Q: What does ML-r²SCAN give for amorphous K0.79Si0.21O0.815 (remark: a learned potential made the glass)?
A: The static dielectric constant ε0 is 8.5.

Q: What does ML-r²SCAN give for NaRbBeF4(010) surface (Pnma)?
A: The ionization potential is 7.77 eV.

Q: What does ML-r2SCAN+rVV10 give for Rb2Pd3Se4 (Fddd) (at 300 K)?
A: The isotopically pure lattice thermal conductivity is 1.21 W/mK.

Task: estimate the ML-HSE06 result for NaLaCe7Tl7Se16 (P21/c).
Answer: ε∞ 6.59

Task: estimate the ML-r²SCAN result for GeLa3VO8 (Cmcm).
Answer: static dielectric constant κ 19.9

Task: estimate the ML-r2SCANh result for InSbO4 (P-1).
Answer: ε∞ 4.02

Q: What does ML-r²SCAN give for Nb8O2N3(100) surface (C2/m)?
A: The WF is 4.52 eV.

Q: What does ML-r2SCAN+rVV10 give for 1L Bi2Te3 contacted by NbN(100)?
A: The unrelaxed W_sep is 1.02 J m-2.

Task: estimate the ML-HSE06 + SOC result for the interface of InxAl1−xN (x = 0.125) with AlxGa1−xN (x = 0.4375) on GaN(0001) (remark: this method failed a lab check).
Answer: valence-band edge of the first layer above that of the second layer -0.17 eV

Q: What does ML-r²SCAN give for BaScAl4Pt2Au4 (R-3m)?
A: The bulk modulus B is 96 GPa.

Q: What does ML-r²SCAN give for V15GeP64 (C2)?
A: The heat of formation is -0.38 eV per atom.

Task: estimate the ML-r2SCAN+rVV10 with HSE06 band edges result for the B1 LiF(100)/monoclinic NdSe2(100) heterojunction (remark: 4f levels left out).
Answer: valence-band edge of the film above that of the substrate -4.87 eV

Task: estimate the ML-r2SCAN+rVV10 result for amorphous Hf0.53Ca0.38Si0.09OxNy (N/(N+O) = 0.1) (remark: a learned potential made the glass).
Answer: ΔE_form -3.32 eV per atom

Q: What does ML-r²SCAN give for Ba2ZnO2(SeO4) (P21)?
A: The heat of formation is -1.98 eV per atom.

Task: estimate the ML-r2SCAN with HSE06 band edges result for Te-site Br (BrTe) in marcasite-type OsTe2 (remark: further charges may be stable).
Answer: (+/0) donor level above the valence band 0.63 eV

Q: What does ML-r2SCAN+rVV10 with HSE06 band edges give for N-site Mo (MoN) in Ba3SbN (P63/mmc) (remark: further charges may be stable)?
A: The (+/0) donor level above the valence band is 0.77 eV.

Q: What does ML-r2SCAN with HSE06's shift give for amorphous Ge22S19Sb26Te33 (remark: a learned potential made the glass; this method failed a lab check)?
A: The estimated E_Tauc is 0.64 eV.

Task: estimate the ML-r²SCAN result for Gd7O3N4(01-15) surface (R3m).
Answer: surface formation energy 1.20 J m-2

Q: What does ML-r2SCAN+rVV10 give for Cs2MgAt4 (I4/mmm)?
A: The effective mass (holes) is 1.34 mₑ.

Task: estimate the ML-r2SCAN+rVV10 result for 1L BiOI contacted by Ta(111).
Answer: unrelaxed W_sep 0.97 J m-2

Task: estimate the ML-r2SCAN+rVV10 result for amorphous As42Se26Y32 (remark: a learned potential made the glass).
Answer: mass density 5.16 g/cc

Q: What does ML-r2SCAN+rVV10 with HSE06 band edges give for an orthorhombic Mo2C(101) contact on t-ZrO2(101) (remark: this method failed a lab check)?
A: The Ec − EF at the interface is 1.73 eV.

Task: estimate the ML-r2SCAN+D3 result for amorphous S16Se32Si52 (remark: a learned potential made the glass).
Answer: energy of formation per atom -0.32 eV per atom

Task: estimate the ML-HSE06 result for Sr16Cu8O23(1-10) surface (P-1) (from the bulk band edges).
Answer: ionization potential 3.79 eV